Crystal  Space group  System  Theory  Remark  Result
BiCa<sub>3</sub>I<sub>3</sub>O<sub>6</sub>Sb<sub>2</sub>  #10  -  ML-HSE06  -  predicted bandgap 2.50 eV
Ga<sub>6</sub>Mg<sub>8</sub>N<sub>12</sub>Zn  #113  -  ML-r2SCAN, quasi-harmonic to first order  -  α<sub>V</sub>/3 at 300 K (r2SCAN) 5.9 10⁻⁶/K
FeNi<sub>3</sub>  #65  Ni interstitial migration, path: the easiest  ML-r2SCAN on a learned potential's paths  -  migration energy barrier 0.24 eV
K<sub>2</sub>WO<sub>2</sub>(OH)<sub>2</sub>·4H<sub>2</sub>O  #2  point defect V<sub>H</sub>  ML-r2SCAN+rVV10 with HSE06 band edges  further charges may be stable  E(1+/0) - E<sub>VBM</sub> 1.54 eV
amorphous Sc0.6Ge0.4O1.46N0.16 on GaN  -  -  ML-r2SCAN with hybrid band edges  a learned potential made the glass; this method failed a lab check  conduction band offset (insulator relative to the semiconductor) 1.54 eV
CaAg2SiSe4  P21/c  -  ML-r2SCAN  -  B<sub>0</sub> 41.9 GPa
monolayer MoS<sub>2</sub> channel with an a-Mg<sub>0.9</sub>Al<sub>0.1</sub>O<sub>1.05</sub> dielectric  -  -  ML-r2SCAN with hybrid band edges  a learned potential made the glass; this method failed a lab check  conduction band offset (insulator relative to the semiconductor) 2.99 eV
Bi<sub>2</sub>Hf<sub>2</sub>N  #164  -  ML-r2SCAN  -  predicted bandgap 0.00 eV